Neural-network predictions (not first-principles results):

formula, symmetry, functional, total intensity of the IR-active modes [km/mol]
Zr3Ge2As2O15, P21/c, ML-r2SCAN, 22780
triclinic Li2NiTe2O8, No. 2, ML-r2SCAN+U and HSE06, 7506
trigonal Y2AlF9, No. 164, ML-r2SCAN, 4355
MnLi2SeS3, P1, ML-r2SCAN and HSE06, 2052
Sn8Te2Pb4Se9O, Pm, ML-r2SCAN+rVV10 and r2SCAN, 10344
triclinic MnAl2TeSe3, No. 1, ML-r2SCAN+rVV10 and PBEsol+U, 1997
rhombohedral TlDyS2, No. 166, ML-r2SCAN+rVV10 and r2SCAN, 1883
Fr4Mn3F10, I4/mmm, ML-r2SCAN+U and HSE06, 3658
triclinic PbCuF6, No. 2, ML-r2SCAN+U and HSE06, 1941
tetragonal SrAg2O4, No. 88, ML-r2SCAN, 2727
tetragonal Ag4ZrTe4, No. 121, ML-r2SCAN+rVV10 and r2SCAN, 436
tetragonal Si5O6, No. 115, ML-r2SCAN+U and HSE06, 10394
SrNb2O4, I41/a, ML-PBEsol+U, 4858
tetragonal Ba2IrO4, No. 123, ML-r2SCAN, 4728
trigonal Ac2SiCl2, No. 164, ML-r2SCAN+rVV10 and r2SCAN, 2648
trigonal BaCa2FeH8, No. 164, ML-r2SCAN, 12594
monoclinic Sr6Mg9Zr2F38, No. 12, ML-r2SCAN, 12543
LaF3, R-3c, ML-r2SCAN, 1260
monoclinic TcGe2Se6, No. 15, ML-r2SCAN, 1447
orthorhombic Mn2SiS4, No. 62, ML-r2SCAN and PBEsol+U, 3035
monoclinic Mg2Al2O5, No. 12, ML-r2SCAN, 5796
K2SeBr6, P21/c, ML-r2SCAN+rVV10 and r2SCAN, 1153
monoclinic PdSiSe3, No. 12, ML-r2SCAN+rVV10 and r2SCAN, 703
RbLi2Ga2(AlO3)3, P2/c, ML-r2SCAN, 9774